largely disordered AlLu on a-ZrO2 by ML-r²SCAN (remark: a learned potential made the glass) -> unrelaxed work of adhesion 4.2 J/m2
Cr3Zr on amorphous Al2O3 by ML-r²SCAN (remark: a learned potential made the glass) -> unrelaxed work of adhesion 3.0 J/m2
largely disordered Zr3Zn on a-ZrO2 by ML-r²SCAN (remark: a learned potential made the glass) -> unrelaxed work of adhesion 4.2 J/m2
PtCr on amorphous Al2O3 by ML-r²SCAN (remark: a learned potential made the glass) -> unrelaxed work of adhesion 1.9 J/m2
CaGa on amorphous ZrO2 by ML-r²SCAN (remark: a learned potential made the glass) -> unrelaxed work of adhesion 2.9 J/m2
crystalline Nb3AlN4 on a-HfO2 by ML-r²SCAN (remark: a learned potential made the glass) -> unrelaxed work of adhesion 2.4 J/m2
Tc3Cu on a-SiO2 by ML-r²SCAN (remark: a learned potential made the glass) -> unrelaxed work of adhesion 0.9 J/m2
crystalline rhenium on a-HfSiO4 by ML-r²SCAN (remark: a learned potential made the glass) -> unrelaxed work of adhesion 1.2 J/m2
crystalline Nb3ZrC4 on amorphous ZrO2 with 4.5 O/nm² between them by ML-r²SCAN (remark: a learned potential made the glass) -> unrelaxed work of adhesion 3.7 J/m2
largely disordered BeHf on a-ZrO2 by ML-r²SCAN (remark: a learned potential made the glass) -> unrelaxed work of adhesion 4.6 J/m2
crystalline Ni3Pt on a-Al2O3 by ML-r²SCAN (remark: a learned potential made the glass) -> unrelaxed work of adhesion 1.3 J/m2
TaMg on a-SiO2 by ML-r²SCAN (remark: a learned potential made the glass) -> unrelaxed work of adhesion 1.4 J/m2
crystalline Hf3Y on amorphous ZrO2 by ML-r²SCAN (remark: a learned potential made the glass) -> unrelaxed work of adhesion 4.7 J/m2
HfBi on a-ZrO2 by ML-r²SCAN (remark: a learned potential made the glass) -> unrelaxed work of adhesion 1.8 J/m2
Nb3Ga on a-Al2O3 by ML-r²SCAN (remark: a learned potential made the glass) -> unrelaxed work of adhesion 1.6 J/m2
crystalline Zr3TiN4 on a-Al2O3 by ML-r²SCAN (remark: a learned potential made the glass) -> unrelaxed work of adhesion 1.6 J/m2
CrMn on a-HfO2 by ML-r²SCAN (remark: a learned potential made the glass) -> unrelaxed work of adhesion 3.0 J/m2
CdLu on a-HfO2, with 7 O/nm² at the interface by ML-r²SCAN (remark: a learned potential made the glass) -> unrelaxed work of adhesion 4.1 J/m2
largely disordered TiAu on a-HfO2, with 4.5 O/nm² at the interface by ML-r²SCAN (remark: a learned potential made the glass) -> unrelaxed work of adhesion 3.6 J/m2
LaPd on a-ZrO2, with 7 O/nm² at the interface by ML-r²SCAN (remark: a learned potential made the glass) -> unrelaxed work of adhesion 3.7 J/m2
Ru3Nb on a-HfO2 by ML-r²SCAN (remark: a learned potential made the glass) -> unrelaxed work of adhesion 2.4 J/m2
NbSi3 on a-SiO2 by ML-r²SCAN (remark: a learned potential made the glass) -> unrelaxed work of adhesion 0.5 J/m2
crystalline W3HfC4 on a-HfO2 by ML-r²SCAN (remark: a learned potential made the glass) -> unrelaxed work of adhesion 2.0 J/m2
crystalline Mo3Mg on a-Al2O3, with 2 O/nm² at the interface by ML-r²SCAN (remark: a learned potential made the glass) -> unrelaxed work of adhesion 2.3 J/m2